Estimated by a model fitted to DFT

Pd on interstitial sites with charge +3 in ZrO2 (monoclinic) was studied in ML-r2SCAN, where its migration barrier equals 3.12 eV.
Be at an interstitial site next to substitutional C on the O site in Hf0.5Zr0.5O2 in hafnia's polar orthorhombic form, with Hf and Zr in alternate (001) planes was studied in surrogate HSE06, where its binding energy (positive if they attract) (between neutral defects) equals 4.73 eV.
Within ML-HSE06, a nearest-neighbor pair of substitutional Te on the O sublattice and Fe replacing an Al atom in α-Al2O3 [R-3c] is found to have a binding energy with the Fermi level at the conduction band's bottom of 0.96 eV.
A complex of a Hf_Ga substitution and a vacant N site in wurtzite GaN was studied in ML-predicted HSE06, where its binding energy (positive if they attract) (Hf_Ga(+1) + v_N(+1) → Hf_Ga–v_N(+2)) equals -0.57 eV.
Within ML-HSE06, a complex of Y replacing a Hf atom and a Li_i interstitial in polar orthorhombic HfO2 [Pca21] is found to have a binding energy of the +1 complex of 0.14 eV.
Within ML-estimated HSE06, Fe on In's site next to Si on In's site in bixbyite In2O3 (remark: shallow levels aren't counted) is found to have a thermodynamic charge transition level (+2/+1) from the valence band of 0.43 eV.
The La_Ta-V_Ta pair in bcc Ta was studied in surrogate r2SCAN, where its kinetic barrier to long-range diffusion equals 1.29 eV.
Mn on C's site next to interstitial C in 4H-SiC was studied in ML-predicted HSE06, where its binding energy (positive if they attract) (Mn_C(+1) + C_i(+2) → Mn_C–C_i(+3)) equals 0.8 eV.